Rough figures, taken from calculations and perturbed at random.

As for a bilayer with In2Se3-oct on top of Sb2Te2Se (remark: unreliable, as it has next to no gap; this method failed a lab check: barrier for holes), the hole barrier from the lower sheet into the upper with approximate r²SCAN+rVV10 with HSE06 band edges comes out at 0.6 eV.
Entry for beryllium replacing germanium or silicon at the interface of Si0.5Ge0.5 grown on (001)-oriented germanium (0.78×10¹⁴ per cm²) (remark: the alloy is an ordered stand-in): approximate r2SCAN segregation energy (from the interior of Ge) = about 0.1 eV.
Approximate r²SCAN with HSE06 band edges | Ir on InAlAs2(110) (remark: this method failed a lab check: a barrier's change between two contacts on one III–V crystal; this method failed a lab check: a barrier's change between two nitrides or other such compounds on Si or Ge) | hole barrier | 0.85 eV
The approximate HSE06 functional places the top of the highest hop in which the guest moves for the Cl–vacancy pair moving on the Te sublattice in zinc-blende ZnTe (q = +3) (remark: The guest and the vacancy have formal charges of one sign, so they may repel, and be kept together only by the definition; The lowest form's or the saddle's largest moves, in the smaller cell and then in HSE06, add up to over 0.8 Å, so HSE06's value is less sure) at 0.64 eV.
Method: approximate HSE06; property: transition level above valence band (-1/-3); structure: a H_i-C_O pair in alpha-aluminium oxide (R-3c, rhombohedral) (remark: the host may rearrange around C_O–H_i(-3)); value: about 7.74 eV.
The short answer is that the approximate HSE06 metastable transition level below conduction band (+1/0) for a V_Si-B_C pair in 4H-silicon carbide (P63mc, hexagonal) (remark: B_C–v_Si(0) can rearrange into a lower defect; B_C–v_Si can rearrange into a lower defect) is about 3.2 eV.
For a system consisting of orthorhombic hafnium monosilicide (001) deposited on triclinic CaGe2O5(100) (remark: this method failed a lab check: a barrier's change between two metals on one substrate), the approximate r²SCAN+rVV10 with HSE06 band edges electron barrier is 0.6 eV.
Within the approximate HSE06 approximation, the binding energy (positive if they attract) (between neutral defects) for Zr on Al's site next to interstitial N in wurtzite AlN (P63mc) takes the value 3.97 eV.
[approximate r²SCAN with HSE06 band edges] The electron barrier for α-Ga2O3(11-20) contacted by cobalt disilicide (remark: this method failed its lab check) is 0.34 eV.
The approximate HSE06 result for the migration barrier (along [0 0 1]) of Ta migration by the vacancy mechanism in GeO2 (P42/mnm, rutile, on Ge's site, paired with a vacancy of Ge, charge -3) is about 3.91 eV.
Within the approximate r2SCAN approximation, the transition level above valence band (+2/0) for a F_O-As_Si pair in α-quartz silicon dioxide (P3221, trigonal) takes the value 0.72 eV.
The approximate PBE0 value of the transition level above valence band (+1/0) for Si_Hf in monoclinic ordered Hf0.5Zr0.5O2 (Pc, monoclinic, an ordered alloy) is about 1.46 eV.
If you need the hole barrier from the lower sheet into the upper for a bilayer with MoTeSe on top of MoxW1−xSe2 (x = 0.25) (remark: this method failed a lab check: barrier for holes), approximate r²SCAN+rVV10 with HSE06 band edges gives about 0.3 eV.
Evaluating the lowest energy found relative to the nearest pair (charge -1, 4.54 Å apart) for an Y_Hf-Sn_Hf pair in m-hafnium dioxide with approximate r2SCAN gives -0.01 eV.
The electron barrier for cubic LaPb3(110) deposited on silicon carbide (110) [F-43m] (remark: this method failed a lab check: a barrier's change between two metals on one substrate), according to approximate r²SCAN+rVV10 with HSE06 band edges, is 0.3 eV.
Result for interstitial Co diffusion in bulk 2H-tungsten diselenide (q = 0, unpaired electrons: 1) (remark: At the lowest form or the saddle a carrier is only weakly bound, and spreads over much of the supercell), approximate r2SCAN level, migration barrier (within the (0 0 1) plane): about 1.19 eV.
